Neural-network predictions for real and hypothetical materials (not calculations)

ML-r2SCAN with HSE06 band edges predicts that HfSn/O-terminated diamond(110) (remark: this method failed a lab check) has a φ<sub>Bn</sub> of 3.09 eV.
ML-r²SCAN predicts that FeIr<sub>4</sub>Zn<sub>4</sub> (I4/mmm) has a G-modulus of 81 GPa.
ML-r2SCAN+rVV10 predicts that C40 TaGe<sub>2</sub>(10-10)/half-Heusler LiAlGe(110) (remark: this method failed a lab check) has an interfacial work of separation of 1.90 J/m2.
ML-r²SCAN gives Si<sub>7</sub>CO<sub>16</sub> (P-1) a hole effective mass of 12.2 mₑ.
ML-r²SCAN gives LaCr2Br6 (Immm) a G-modulus of 8.8 GPa.
ML-r2SCAN with HSE06's shift gives amorphous aluminum bismuth oxide (Al<sub>0.73</sub>Bi<sub>0.27</sub>O<sub>1.5</sub>) (remark: a learned potential made the glass; this method failed a lab check) a predicted E<sub>g</sub> (Tauc) of 4.05 eV.
ML-HSE gives a-Sb-S-Ge-B (16 at.% S, 10 at.% Ge and 7 at.% B, balance Sb) (remark: a learned potential made the glass) a predicted bandgap without tail states of 1.35 eV.
ML-r2SCAN0 gives Ti<sub>2</sub>O<sub>3</sub>F<sub>2</sub> (Immm) an electronic dielectric constant of 3.92.
ML-r2SCAN+rVV10 gives Cu<sub>2</sub>Mn<sub>3</sub>Te<sub>4</sub> (I-42m) a hole effective mass of 0.81 mₑ.
ML-r2SCAN+rVV10 gives amorphous Ge31S18Te51 (remark: a learned potential made the glass) a Young's modulus of elasticity of 21.0 GPa.
ML-r²SCAN predicts that the crystalline Hf<sub>3</sub>TiN<sub>4</sub>–a-HfSiO<sub>4</sub> interface, interfacial oxygen 7 nm⁻² (remark: a learned potential made the glass; this method failed a lab check) has an effective work function of 4.80 eV.
an ML model of a learned potential predicts that amorphous tantalum lanthanum oxide (Ta<sub>0.94</sub>La<sub>0.06</sub>O<sub>2.44</sub>) has a mass per unit volume of 6.09 g/cm³.
ML-r2SCAN+U gives CeMo2SbO9 (C2/c) a hole effective mass of 41 mₑ.
ML-r2SCAN with HSE06's shift predicts that a-Al-Sc-O (cation ratio Al:Sc = 77:23) (remark: a learned potential made the glass; this method failed a lab check) has a predicted E<sub>g</sub> (Tauc) of 5.92 eV.
ML-r2SCAN+rVV10 with HSE06 band edges predicts that a Pt<sub>3</sub>Sn(111) coating on Sc<sub>2</sub>O<sub>3</sub>(110) has a φ<sub>Bn</sub> of 2.87 eV.
ML-r2SCAN with HSE06's shift predicts that a-SiBaON (29.8 at.% Si, 11 at.% Ba, 36.1 at.% O and 23.1 at.% N) (remark: a learned potential made the glass; this method failed a lab check) has a predicted E<sub>g</sub> (Tauc) of 4.81 eV.